Values estimated by a neural network (not first-principles results).

When amorphous Si8Sb7Te41Se44 (at.%) is calculated with ML-r²SCAN+D3 (remark: a learned potential made the glass), the formation energy per atom is -0.05 eV per atom. We ran ML-r²SCAN on amorphous (Al2O3)0.632(Ta2O5)0.255(SiO2)0.113 (remark: a learned potential made the glass) and found that its formation energy per atom is -3.06 eV per atom. We ran ML-r²SCAN+D3 on amorphous As16Ga4Te73Se7 (remark: a learned potential made the glass) and found that its formation energy per atom is 0.07 eV per atom. When amorphous Ta37Al35La16Si12 oxide is calculated with ML-r²SCAN (remark: a learned potential made the glass), the formation energy per atom is -3.17 eV per atom. We ran ML-r²SCAN+D3 on amorphous Ge16As18Sb22S44 (at.%) (remark: a learned potential made the glass) and found that its formation energy per atom is -0.11 eV per atom. When amorphous Si29S71 (at.%) is calculated with ML-r²SCAN+D3 (remark: a learned potential made the glass), the formation energy per atom is -0.58 eV per atom. When amorphous (SiO2)0.491(La2O3)0.227(SrO)0.282 is calculated with ML-r²SCAN (remark: a learned potential made the glass), the formation energy per atom is -3.36 eV per atom. We ran ML-r²SCAN+D3 on amorphous As41Te59 (remark: a learned potential made the glass) and found that its formation energy per atom is 0.12 eV per atom.